At the ML-r²SCAN shifted to the HSE06 gap level, yttrium sulfate (space group C2/c, #15) shows a refractive index n$_{c}$ at 589 nm of 1.6.

At the ML-r²SCAN+U shifted to the HSE06 gap level, CrVMo2S6 (space group R3) shows a refractive index n$_{c}$ at 589 nm of 3.9.

According to ML-r²SCAN+U+rVV10 shifted to the HSE06 gap, orthorhombic VGe2PtCl2O5 (space group Pmm2, #25) has a refractive index n$_{c}$ at 589 nm of 2.2.

At the ML-r²SCAN+U+rVV10 shifted to the HSE06 gap level, Co2MnO6 (space group Cmce) shows a refractive index n$_{c}$ at 589 nm of 2.6.

According to ML-r²SCAN shifted to the HSE06 gap, Ca$_{2}$(SeO$_{3}$)F$_{2}$ (space group Pnma, #62) has a refractive index n$_{c}$ at 589 nm of 1.7.

At the ML-r²SCAN+rVV10 shifted to the HSE06 gap level, SrCaHgP$_{2}$ (space group Cmc2$_{1}$, #36) shows a refractive index n$_{c}$ at 589 nm of 3.6.

According to ML-r²SCAN+rVV10 shifted to the HSE06 gap, K5AgO2Te (space group P4/mmm) has a refractive index n$_{c}$ at 589 nm of 1.9.

According to ML-r²SCAN shifted to the HSE06 gap, barium manganese fluoride (space group Cmc2$_{1}$, #36) has a refractive index n$_{c}$ at 589 nm of 1.5.

At the ML-r²SCAN+rVV10 shifted to the HSE06 gap level, Sr$_{6}$Bi$_{3}$SbI$_{3}$Br$_{3}$ (space group C2/m, #12) shows a refractive index n$_{c}$ at 589 nm of 3.0.

According to ML-r²SCAN+rVV10 shifted to the HSE06 gap, RbEuI$_{3}$ (space group R3c, #161) has a refractive index n$_{c}$ at 589 nm of 1.8.

At the ML-r²SCAN shifted to the HSE06 gap level, Sr$_{3}$LaH$_{9}$ (space group P4/mmm, #123) shows a refractive index n$_{c}$ at 589 nm of 2.2.

At the ML-r²SCAN shifted to the HSE06 gap level, ZnTeOSe (space group Cmc2$_{1}$, #36) shows a refractive index n$_{c}$ at 589 nm of 3.2.

According to ML-r²SCAN+rVV10 shifted to the HSE06 gap, Ca$_{2}$ZnO$_{2}$Cl$_{2}$ (space group I4/mmm, #139) has a refractive index n$_{c}$ at 589 nm of 1.9.

At the ML-r²SCAN+U shifted to the HSE06 gap level, Ag$_{2}$FeInS$_{4}$ (space group C2, #5) shows a refractive index n$_{c}$ at 589 nm of 3.2.

According to ML-r²SCAN shifted to the HSE06 gap, HfSn$_{3}$O$_{8}$ (space group P2, #3) has a refractive index n$_{c}$ at 589 nm of 2.0.

At the ML-r²SCAN shifted to the HSE06 gap level, Mg$_{2}$Co$_{3}$Bi$_{9}$Mo$_{4}$O$_{32}$ (space group Cmc2$_{1}$, #36) shows a refractive index n$_{c}$ at 589 nm of 2.3.